| formula | symmetry | method | estimated electronic band gap [eV] |
|---|---|---|---|
| CuS2Sc | No. 2 | ML-r2SCANh | 1.74 |
| Cr2Li8O28Pb2Sn3Te4 | No. 1 | ML-r2SCAN | 1.01 |
| Zr3N4 | Cmmm | ML-r2SCAN+rVV10 | 0.42 |
| CaGa3In | No. 31 | ML-r2SCAN | 0.00 |
| In4Rh2Ru | No. 139 | ML-r2SCAN | 0.00 |
| Ag5Au11Ni2Pd2 | No. 194 | ML-r2SCAN | 0.00 |
| FeNb2Sn2Zr3 | No. 2 | ML-r2SCAN | 0.00 |
| AgCeCl6Rb | No. 163 | ML-r2SCAN+rVV10 | 0.93 |